A fitted model's guesses for real and hypothetical materials:

At the ML-DFT-r2SCAN level, the interface between crystalline WZrN2 and ZrO2 (remark: a learned potential made the glass) shows a unrelaxed work of separation of 1.66 J/m².
According to ML-DFT-HSE06, amorphous Si0.68Ta0.32O1.364N0.531 (remark: a learned potential made the glass) has an estimated gap with tail states of 3.38 eV.
According to ML-DFT-r2SCAN, KAgTiSeS2 (space group P42/nmc) has a hole mass of 0.80 m_e.
According to ML-r2SCAN+rVV10 with HSE06 band edges, a TaSe2 contact to 1L WSe2 (remark: this method failed a lab check) has an electron barrier of 1.82 eV.
According to ML-r2SCAN with HSE06 band edges, a calcium vacancy defect (Vac_{Ca}) in calcium carbide (space group #164) (remark: further charges may be stable) has a transition level above valence band (0/-1) of 0.99 eV.
At the ML-DFT-r2SCAN level, CaRh6Ge4 (space group #4) shows an energy of formation of -0.67 eV per atom.
At the ML-DFT-r2SCAN level, lanthanum in palladium at 450 K shows a free energy of segregation to grain boundaries of -0.99 eV.
At the ML-DFT-r2SCAN level, NiPt5 (space group #164) shows an energy of formation of -0.03 eV per atom.
According to ML-DFT-r2SCAN, Ru2TiGe (space group #194) has an energy of formation of -0.37 eV per atom.
At the ML-r2SCAN+rVV10 level, Zr2Si(101) [I4/mcm]/HfSiO4(101) [I4_1/amd] (remark: this method failed a lab check) shows a work of separation of 1.96 J/m².
At the ML model of a learned potential level, amorphous Si0.79Sc0.12Y0.09O1.498N0.264 shows a density of 2.77 g/cm³.
According to ML-DFT-r2SCAN, Zr4Sr3C7 (space group #166) has an energy of formation of -0.34 eV per atom.